Surrogate-model predictions

When mobile interstitial Pd in the +1 charge state in LaAlO3 (space group R-3c) (rhombohedral) is calculated with ML-r2SCAN, the long-range migration barrier is 1.61 eV.